Estimates for ideal, clean interfaces

Calculations on cubic CaO(100) on a trigonal Li2ZrF6(10-10) substrate with surrogate r²SCAN+rVV10 yield a work of interfacial separation of 0.75 J/m².

Calculations on P63/mmc Ti2AlN(0001) on P63/mmc Pt2Si3(0001) with surrogate r²SCAN+rVV10 yield a work of interfacial separation of 4.28 J/m².

With surrogate r²SCAN+rVV10, we obtain for P6/mmm HfB2(10-11) on P-62m Pd2Ge(11-21) a work of interfacial separation of 2.86 J/m².

Calculations on Pm-3m YPd3(100) on P-31m Ta2N(11-2-1) with surrogate r²SCAN+rVV10 yield a work of interfacial separation of 3.94 J/m².